# Output of a DFT surrogate for possibly hypothetical materials (not calculations)

ML-HSE06 run on monoclinic Nd₂C₂Te (space group C2/c, #15) (remark: 4f levels left out) finished: estimated VBM–CBM gap = 0.00 eV
ML-HSE06 run on monoclinic TiCs₃Br₆ (space group P2₁/c, #14) finished: estimated VBM–CBM gap = 2.67 eV
ML-HSE06 run on hexagonal Mo₄Cs₂O₁₃ (space group P6₃, #173) finished: estimated VBM–CBM gap = 4.14 eV
ML-HSE06 run on orthorhombic Sc₃O₆B (space group Pnma, #62) finished: estimated VBM–CBM gap = 6.03 eV
ML-HSE06 run on Cs4ThO4 (space group P-3) finished: estimated VBM–CBM gap = 3.06 eV
ML-HSE06 run on LuHf7RuWN10 (space group P312) finished: estimated VBM–CBM gap = 0.00 eV
ML-HSE06 run on Tl2NbF6 (space group P-3m1) finished: estimated VBM–CBM gap = 2.41 eV
ML-HSE06 run on TeCo3Se4 (space group R3m) finished: estimated VBM–CBM gap = 0.00 eV
ML-HSE06 run on cubic BeMn₂K₄Cl₁₂ (space group I4̄3m, #217) finished: estimated VBM–CBM gap = 1.35 eV
ML-HSE06 run on trigonal CsVF (space group P3m1, #156) finished: estimated VBM–CBM gap = 0.10 eV
ML-HSE06 run on tetragonal PuBaKO₄ (space group I4mm, #107) finished: estimated VBM–CBM gap = 2.90 eV
ML-G0W0 with spin-orbit coupling run on orthorhombic CuSbTeSe (space group Pnma, #62) finished: estimated VBM–CBM gap = 0.65 eV